Ta2Co on c-BN(001) / ML-r2SCAN with HSE06 band edges (remark: this method failed a lab check) / n-SBH 3.2 eV
Si(110) covered by La₃Sn₇ / ML-r2SCAN with HSE06 band edges (remark: this method failed a lab check) / n-SBH 0.6 eV
6H-SiC(0001) covered by NiSi / ML-r2SCAN with HSE06 band edges (remark: this method failed a lab check) / n-SBH 1.2 eV
Ga₂AsSb(110) covered by ScGe / ML-r2SCAN with HSE06 band edges (remark: this method failed a lab check) / n-SBH 0.0 eV
Ge(001) covered by OsO₂ / ML-r2SCAN with HSE06 band edges (remark: this method failed a lab check) / n-SBH 0.5 eV
AlGaN₂(000-1) covered by ZrGe₂ / ML-r2SCAN with HSE06 band edges (remark: this method failed a lab check) / n-SBH 2.1 eV
BAs(001) covered by ZrIr₂ / ML-r2SCAN with HSE06 band edges (remark: this method failed a lab check) / n-SBH 1.1 eV
InGaP₂(001) covered by TiNi₂Ga / ML-r2SCAN with HSE06 band edges (remark: this method failed a lab check) / n-SBH 0.7 eV
Gd3Si5 on ZnO(0001) / ML-r2SCAN with HSE06 band edges (remark: this method failed a lab check; 4f levels left out) / n-SBH -0.7 eV
Ge(001) covered by ZrSi / ML-r2SCAN with HSE06 band edges (remark: this method failed a lab check) / n-SBH 0.5 eV
InGaAs₂(001) covered by Ti₂In₅ / ML-r2SCAN with HSE06 band edges (remark: this method failed a lab check) / n-SBH -0.1 eV
VN on GaN(000-1) / ML-r2SCAN with HSE06 band edges (remark: this method failed a lab check) / n-SBH 0.9 eV
Ge(111) covered by ZrOs / ML-r2SCAN with HSE06 band edges (remark: this method failed a lab check) / n-SBH 0.4 eV
Zr2Ga on AlGaAs2(110) / ML-r2SCAN with HSE06 band edges (remark: this method failed a lab check) / n-SBH 0.7 eV
Ge(110) covered by RuZn₃ / ML-r2SCAN with HSE06 band edges (remark: this method failed a lab check) / n-SBH 0.6 eV
AlAs(001) covered by NbCrN / ML-r2SCAN with HSE06 band edges (remark: this method failed a lab check) / n-SBH 0.9 eV
BP(110) covered by VPt₂ / ML-r2SCAN with HSE06 band edges (remark: this method failed a lab check) / n-SBH 1.4 eV
Zr on AlSb(110) / ML-r2SCAN with HSE06 band edges (remark: this method failed a lab check) / n-SBH 0.8 eV
diamond(001) covered by Ca₃Au / ML-r2SCAN with HSE06 band edges (remark: this method failed a lab check) / n-SBH 4.4 eV
ZrGa on AlSb(001) / ML-r2SCAN with HSE06 band edges (remark: this method failed a lab check) / n-SBH 0.9 eV
AlGaN₂(0001) covered by YNi₅ / ML-r2SCAN with HSE06 band edges (remark: this method failed a lab check) / n-SBH 2.0 eV
Ti3Pd5 on 6H-SiC(000-1) / ML-r2SCAN with HSE06 band edges (remark: this method failed a lab check) / n-SBH 1.2 eV
La5Si3 on 6H-SiC(000-1) / ML-r2SCAN with HSE06 band edges (remark: this method failed a lab check) / n-SBH 1.8 eV
Sc5Si3 on Si(110), with segregated Ti / ML-r2SCAN with HSE06 band edges (remark: this method failed a lab check) / n-SBH 0.2 eV
V2AlC on CdS(10-10) / ML-r2SCAN with HSE06 band edges (remark: this method failed a lab check) / n-SBH 0.1 eV
InAlP₂(001) covered by YGa₂ / ML-r2SCAN with HSE06 band edges (remark: this method failed a lab check) / n-SBH 0.9 eV
3C-SiC(001) covered by TaPt₃ / ML-r2SCAN with HSE06 band edges (remark: this method failed a lab check) / n-SBH 0.8 eV
InGaAs₂(001) covered by LaRu₂ / ML-r2SCAN with HSE06 band edges (remark: this method failed a lab check) / n-SBH -0.4 eV
Si(110) covered by V₃Pd / ML-r2SCAN with HSE06 band edges (remark: this method failed a lab check) / n-SBH 0.5 eV
Ti3Pt5 on Ga2AsSb(001) / ML-r2SCAN with HSE06 band edges (remark: this method failed a lab check) / n-SBH 0.1 eV
ZrGa2 on β-Ga2O3(010) / ML-r2SCAN with HSE06 band edges (remark: this method failed a lab check) / n-SBH 0.1 eV
InGaP₂(110) covered by PtZn / ML-r2SCAN with HSE06 band edges (remark: this method failed a lab check) / n-SBH 0.8 eV